Properties predicted by machine learning for known or invented materials:

## Ti₁₂IrB₃ [Pmmm]
ML-r2SCAN meta-GGA results
interband ε2 (3 eV): 15.5

## TaNbAs₄ [Cm]
ML-r2SCAN meta-GGA results
interband ε2 (3 eV): 20.9

## YZr₃In₃₃Ga₁₁Rh₄ [C2/m]
ML-r2SCAN meta-GGA results
interband ε2 (3 eV): 16.1

## LaNi2Zn5 [Immm]
ML-r2SCAN meta-GGA results
interband ε2 (3 eV): 10.1

## ScZn₂Sb [I4/mmm]
ML-r2SCAN meta-GGA results
interband ε2 (3 eV): 16.1

## LaIrMg₃ [I4mm]
ML-r2SCAN meta-GGA results
interband ε2 (3 eV): 10.3

## TaSi₃Mg₂ [Cmmm]
ML-r2SCAN meta-GGA results
interband ε2 (3 eV): 21.1

## La2MnFe3 [P63/mmc]
ML-r2SCAN meta-GGA results
interband ε2 (3 eV): 15.0

## La3Cs4Sb4O2 [I4/mmm]
ML-r2SCAN meta-GGA results
interband ε2 (3 eV): 5.69

## Si₃Sb₂W₂Au₄ [P6̄2m]
ML-r2SCAN meta-GGA results
interband ε2 (3 eV): 18.1

## La7TaAl7In7Si [P3m1]
ML-r2SCAN meta-GGA results
interband ε2 (3 eV): 15.4

## La₂MgGa₃ [R3̄m]
ML-r2SCAN meta-GGA results
interband ε2 (3 eV): 12.2

## CaTi13Zn4In3Sb [P63/mmc]
ML-r2SCAN meta-GGA results
interband ε2 (3 eV): 12.8

## Ca₄Cd₂Bi₈Ir₅ [Cmmm]
ML-r2SCAN+rVV10 results
interband ε2 (3 eV): 12.8

## MoAlGe₂ [P4₂nm]
ML-r2SCAN meta-GGA results
interband ε2 (3 eV): 20.5

## Y₃Ti₃Zn₇Ni₃Ir [Cmcm]
ML-r2SCAN meta-GGA results
interband ε2 (3 eV): 13.0

## Pt4ZnGa [P4/mmm]
ML-r2SCAN meta-GGA results
interband ε2 (3 eV): 10.3

## Cu₈Al₂Si [C2/m]
ML-r2SCAN meta-GGA results
interband ε2 (3 eV): 12.0

## YGaRe₆B₉ [P3]
ML-r2SCAN meta-GGA results
interband ε2 (3 eV): 17.7

## In₂CuAu [P4/mmm]
ML-r2SCAN meta-GGA results
interband ε2 (3 eV): 5.67

## SnNCuAl [R3m]
ML-r2SCAN meta-GGA results
interband ε2 (3 eV): 8.7

## Pd₄NiBi [C2/c]
ML-r2SCAN meta-GGA results
interband ε2 (3 eV): 11.6

## Mg₃In₄Ga₈Rh₃ [Cm]
ML-r2SCAN meta-GGA results
interband ε2 (3 eV): 16.8

## Ti₁₀In₃Sb₃ [P6̄2m]
ML-r2SCAN meta-GGA results
interband ε2 (3 eV): 10.9

## Sr₂Ag₇Pd₅ [Immm]
ML-r2SCAN meta-GGA results
interband ε2 (3 eV): 8.7

## Zr₃Pt₄Zn₇ [C2/m]
ML-r2SCAN meta-GGA results
interband ε2 (3 eV): 12.2

## Sr₂RuGa₃ [P6₃/mmc]
ML-r2SCAN meta-GGA results
interband ε2 (3 eV): 11.9

## ScTe [P6₃/mmc]
ML-r2SCAN meta-GGA results
interband ε2 (3 eV): 4.69

## Cu₂Ag₅Au₅ [C2/m]
ML-r2SCAN meta-GGA results
interband ε2 (3 eV): 5.80

## V₈Al₃ [Immm]
ML-r2SCAN meta-GGA results
interband ε2 (3 eV): 21.0

## Y₅Ir₆Al [Immm]
ML-r2SCAN meta-GGA results
interband ε2 (3 eV): 8.4

## La₃MgZn₄ [R3̄m]
ML-r2SCAN meta-GGA results
interband ε2 (3 eV): 8.4